Approximate values from a learned model:

| crystal | symmetry | theory | electronic DOS at the Fermi energy [per eV per atom] |
|---|---|---|---|
| Ni2CoTiSb4 | R-3m | ML-r²SCAN+rVV10 | 0.511 |
| PdMoP | Pnma | ML-r²SCAN | 0.532 |
| HfPu3Si9B12 | R3m | ML-r²SCAN | 0.281 |
| Zn2Au5Mg | I4/mmm | ML-r²SCAN | 0.256 |
| InRhRuSc | F-43m | ML-r²SCAN | 0.642 |
| ZnFe3Ti4 | P4/mmm | ML-r²SCAN | 0.519 |
| Sn2ScY3 | Ibam | ML-r²SCAN | 0.602 |
| Mg5Zr5Si2Ni3Ag5 | I-43m | ML-r²SCAN | 0.453 |
| Zr4CuN2 | Cmcm | ML-r²SCAN | 0.421 |
| K6Na3Sc2P4Au8 | P42/mnm | ML-r²SCAN | 0.202 |
| ordered Ba0.5Ca0.5MgSn | P-3m1 | ML-r²SCAN | 0.132 |
| Mg5Ir3Sr2 | P-4m2 | ML-r²SCAN | 0.370 |
| Sr8Mn3RuO16 | I4/mmm | ML-r²SCAN+U | 0.076 |
| Ag8MgCa3 | R3m | ML-r²SCAN | 0.469 |
| Mn5Cr3Ti4 | Amm2 | ML-r²SCAN | 0.634 |
| PtFeHg2O6 | R3 | ML-r²SCAN+U | 0.289 |
| Pd2MoAl8Ce2 | Imm2 | ML-r²SCAN | 0.510 |
| Fe4Ti2V | C2/m | ML-r²SCAN | 0.685 |
| K2La4Zn18H2Pd3 | R3m | ML-r²SCAN | 0.450 |
| Ga2AuRhCa | P4/nmm | ML-r²SCAN | 0.401 |
| Sc6PdIr5 | Cmmm | ML-r²SCAN | 0.349 |
| MnInSb | Pnma | ML-r²SCAN | 0.353 |
| SnCrAuSe3 | Cmcm | ML-r²SCAN | 0.213 |
| Pt2LaSi2 | P21/c | ML-r²SCAN | 0.383 |
| Rh2Ru4Sn8Sc3 | R3m | ML-r²SCAN | 0.362 |
| BiSbInO6 | P312 | ML-r²SCAN+U | 0.241 |
| NbFe3C | C2/m | ML-r²SCAN | 0.575 |
| Pd10LaSr | Pmmm | ML-r²SCAN | 0.92 |
| Sn7Fe23Al8Nb14La | P63/mmc | ML-r²SCAN | 0.530 |
| Zn2SnPt | Pmmm | ML-r²SCAN | 0.312 |
| Ag3CdAl2Mg14 | Imm2 | ML-r²SCAN | 0.321 |
| AuCrScSi2 | I-4m2 | ML-r²SCAN | 0.384 |